formula, symmetry, system, theory, remark, result
P4/mmm TiAl(001) on Cmcm InPO4(011), -, -, ML-r2SCAN+rVV10 with HSE06 band edges, this method failed a lab check, Ec − EF at the interface 0.93 eV
Nb3CuN, Cmcm, "neutral N vacancy, N-rich", ML-DFT (r2SCAN), -, formation enthalpy 3.83 eV
Zr (0001) in contact with BaWO4 (101), -, -, ML-r2SCAN+rVV10, this method failed a lab check, work of separation 1.14 J m⁻²
orthorhombic ScGe2 (010) contact to rhombohedral CuInO2 (01-12), -, -, ML-r2SCAN+rVV10 with HSE06 band edges, this method failed a lab check, Ec − EF at the interface 0.06 eV
CuBGeSiAs2Bi2, "P1, triclinic", -, ML-hybrid DFT (HSE06), -, estimated band gap Eg 0.00 eV
potassium mercury tin selenide K2HgSnSe4, "I-42m, tetragonal", -, ML-DFT (r2SCAN), -, formation energy from the elements -0.88 eV atom⁻¹
cubic MgPd (110)/cubic TaN (100), -, -, ML-r2SCAN+rVV10, this method failed a lab check, work of separation 1.94 J m⁻²
lithium silver phosphide Li2AgP, "F-43m, cubic", -, ML-DFT (r2SCAN), -, estimated band gap Eg 0.86 eV
amorphous Hf72Ti28 oxynitride with 8% N, -, -, ML-r2SCAN+rVV10, a learned potential made the glass, mass density (ρ) 8.18 g/cm³
cubic BaF2 (110)/tetragonal Ga2AsP (100) [zincblende (110)] heterostructure, -, -, ML-r2SCAN+rVV10 with HSE06 band edges, -, band offset VBM(film) − VBM(substrate) -5.57 eV
α-V2C (010) contact to orthorhombic PtO2 (110), -, -, ML-r2SCAN+rVV10 with HSE06 band edges, this method failed a lab check, Ec − EF at the interface 0.93 eV
Fe3CS3, "P21/m, monoclinic", -, ML-hybrid DFT (HSE06), -, estimated band gap Eg 0.00 eV
palladium fluoride PdF4, "Fdd2, orthorhombic", -, ML-DFT (r2SCAN), without LO-TO splitting, highest Γ-point phonon frequency 663 cm⁻¹
Tl2Zr(PO4)2, "P-3, trigonal", -, ML-DFT (r2SCAN), -, conduction-band effective mass 1.13 m₀
Ta2ReGa5 intermetallic, "Cmmm, orthorhombic", (010) face, ML-RPBE, -, hydrogen adsorption energy calculated with the RPBE functional -0.05 eV
MgZr12Sc3Zn24Sb8, Pmm2, (112) surface, ML-DFT (r2SCAN), -, specific surface energy 1.32 J m⁻²
Bi2AsS2, "C2/m, monoclinic", hydrogen interstitial, ML-hybrid DFT (HSE06), further charges may be stable, transition level ε(0/+1) measured from the VBM 0.64 eV
Mn2SO4, "P21, monoclinic", -, ML-r2SCAN+U, -, shear modulus G 25.0 GPa
2L-ScLaTe6, -, -, ML-r2SCAN+rVV10, this method failed a lab check, work of separation 0.379 J m⁻²
CdTe (110) contacted by TaSn2, -, -, ML-DFT (r2SCAN), -, interface energy 0.83 J m⁻²
Sr6Ga2As2Se5, "R-3m, rhombohedral", -, ML-r2SCAN+rVV10, -, incompressibility 49.6 GPa
scandium bromide ScBr, "C2/m, monoclinic", (100) face, ML-r2SCAN+rVV10, -, ionization energy 4.34 eV
manganese silver oxide Mn4AgO8, "C2/m, monoclinic", -, ML-r2SCAN+U, -, shear modulus G 34.2 GPa
strontium yttrium gallium oxide Sr2YGa11O20, "Cm, monoclinic", -, ML-DFT (r2SCAN), -, shear modulus G 52 GPa
amorphous Hf51La40Ta9 oxide, -, -, ML-r2SCAN with HSE06's shift, a learned potential made the glass; this method failed a lab check, estimated Tauc gap energy ET 5.26 eV
Fm-3m ScB12(110) on P63/mmc BN(0001), -, -, ML-r2SCAN+rVV10 with HSE06 band edges, this method failed a lab check, Ec − EF at the interface 2.97 eV
zinc platinum telluride Zn15PtTe16, "I-42m, tetragonal", -, ML-r2SCAN+rVV10, -, formation energy from the elements -0.47 eV atom⁻¹
KTi3FeSiO10, "C2/m, monoclinic", "neutral silicon vacancy, silicon chemical potential at its upper limit", ML-r2SCAN+U, -, formation enthalpy 12.05 eV
melt-quenched amorphous Si0.72Mg0.16Y0.12O1.43N0.23, -, -, ML-DFT (r2SCAN), a learned potential made the glass, low-frequency dielectric constant 7.15
TeBrO3F5(011) slab, "P21/c, monoclinic", -, ML-r2SCAN+rVV10, -, specific surface energy 0.16 J m⁻²
melt-quenched amorphous SiO2-ZnO (molar ratio 54:46), -, -, ML-DFT (r2SCAN), a learned potential made the glass, low-frequency dielectric constant 6.98
GaN (10-10) contacted by Pt2Sn3, -, -, ML-DFT (r2SCAN), -, interface energy 1.53 J m⁻²